# Predictions of a model fitted to DFT

formula; symmetry; system; theory; remark; result
Ga0.625Al0.375As/GaSb0.25As0.75 heterojunction (substrate: In0.375Ga0.625As(001)); -; -; ML-HSE06+SOC; this method failed a lab check; valence band discontinuity ΔEv (positive if higher in the first layer) -0.36 eV
ZnTi3O7; Cc; -; ML-HSE06; -; high-frequency relative permittivity 5.15
OsSb2 (010) with an InAs (110) overlayer; -; -; ML-r2SCAN+rVV10 with HSE06 band edges; -; valence band discontinuity ΔEv (positive if higher in the film) 0.24 eV
VNi3 on a Si (001) substrate, with Sb segregated at the interface; -; -; ML-r2SCAN; -; interfacial energy σ 0.31 J/m2
monolayer SnSe2 on Pt(100); -; -; ML-r2SCAN+rVV10 with HSE06 band edges; this method failed a lab check; Ec − EF at the interface 0.16 eV
Al4TiO8; C2/m; vanadium atom occupying a titanium lattice site, growth conditions most conducive to defect formation; ML-r2SCAN with HSE06 band edges; further charges may be stable; formation energy ΔEf with the Fermi level at the center of the bandgap -0.06 eV
amorphous Nb83Ti17 oxide; -; -; ML-r2SCAN with HSE06's shift; "a learned potential made the glass; this method failed a lab check"; estimated Tauc gap 4.12 eV
TiAl (101) in contact with TiN (001); -; -; ML-r2SCAN+rVV10; this method failed a lab check; ideal work of separation 2.20 J/m2
Ti2AlN (0001)/TiSi (110) interface; -; -; ML-r2SCAN+rVV10; this method failed a lab check; ideal work of separation 3.85 J/m2
In0.625Ga0.375As0.875Sb0.125/Al0.875Ga0.125As0.6875Sb0.3125 heterojunction (substrate: AlAs0.6875Sb0.3125(001)); -; -; ML-HSE06+SOC; this method failed a lab check; valence band discontinuity ΔEv (positive if higher in the first layer) 0.35 eV
BaSrNpTcO6; P4_2/mnm; -; ML-r2SCAN+U; -; effective hole mass 3.03 m_0
Sr4CaO5; I4/m; chlorine atom occupying an oxygen lattice site, growth conditions most conducive to defect formation; ML-r2SCAN with HSE06 band edges; further charges may be stable; formation energy ΔEf with the Fermi level at the center of the bandgap -0.16 eV
LaCo2Re5GeP14Pt4; P4/nmm; platinum–germanium anti-site defect pair, charge: 0; ML-r2SCAN; -; formation energy of a close antisite pair 2.27 eV
NbNiZn2; P4/nmm; -; ML-PBEsol; -; intrinsic resistivity at 300 K 16.2 uOhm cm
ThZrO2S4; Pm; (102) facet; ML-r2SCAN+rVV10; -; E_surf 0.68 J/m2
MgInAlS4; Cmcm; (010) surface, from the bulk band edges; ML-HSE06; -; ionisation energy 7.58 eV
K2AlVPO8; P-1; (111) facet, from the bulk band edges; ML-r2SCAN+U; -; ionisation energy 5.75 eV
amorphous Al60Si33La7 oxide; -; -; ML-r2SCAN; a learned potential made the glass; formation energy E_f -3.10 eV per atom
Fe2Co6Sn5Ge3; Immm; -; ML-r2SCAN; -; bulk elastic modulus 126 GPa
Mg3Pt2Ga2; P2/m; -; ML-r2SCAN; -; estimated band gap 0.00 eV
In0.0625Ga0.9375As0.625Sb0.375/AlP0.5As0.5 heterojunction (substrate: Ge(110)); -; -; ML-HSE06+SOC; this method failed a lab check; conduction band discontinuity ΔEc (positive if higher in the second layer) -0.08 eV
a-Hf0.72Lu0.28O0.744N0.744; -; -; ML-r2SCAN with HSE06's shift; "a learned potential made the glass; this method failed a lab check"; estimated Tauc gap 3.23 eV
C26H30O10; P-1; antisite hydrogen on the carbon sublattice; ML-r2SCAN with HSE06 band edges; further charges may be stable; (0/+) thermodynamic transition level above the valence band edge 0.98 eV
MgAl2Ge2; P6_3/mmc; -; ML-r2SCAN; -; plasma frequency ωp 2.16 eV